* CrSr₅N₅ [Pbcm]: ML-DFT-r2SCAN CB1–CB2 separation within the CBM spin channel 0.01 eV
* RuTl₂Br₂F₄ [P1̄]: ML-DFT-r2SCAN CB1–CB2 separation within the CBM spin channel 0.01 eV
* C₈H₁₆Au₂N₈Co [C2/m]: ML-r2SCAN+rVV10 CB1–CB2 separation within the CBM spin channel 0.69 eV
* MnVP₂O₈ [P2₁/m]: ML-r2SCAN+U CB1–CB2 separation within the CBM spin channel 0.04 eV
* TiCeO₃Br [C2/m]: ML-r2SCAN+U CB1–CB2 separation within the CBM spin channel 0.01 eV
* MnCsLiI₄ [I4̄]: ML-r2SCAN+U+rVV10 CB1–CB2 separation within the CBM spin channel 0.03 eV
* MoAgSbO₆ [P3̄1c]: ML-DFT-r2SCAN CB1–CB2 separation within the CBM spin channel 0.08 eV
* Cr₃TeBr₇ [R3]: ML-r2SCAN+U+rVV10 CB1–CB2 separation within the CBM spin channel 0.02 eV
* UY₂S₆ [Immm]: ML-DFT-r2SCAN CB1–CB2 separation within the CBM spin channel 0.04 eV
* FeCdMg₁₄O₁₆ [P4/mmm]: ML-r2SCAN+U CB1–CB2 separation within the CBM spin channel 0.72 eV
* CdMn4O8 [C2/m]: ML-r2SCAN+U CB1–CB2 separation within the CBM spin channel 0.26 eV
* C₁₄H₁₂CuV₄O₄ [P2₁/c]: ML-r2SCAN+rVV10 CB1–CB2 separation within the CBM spin channel 0.01 eV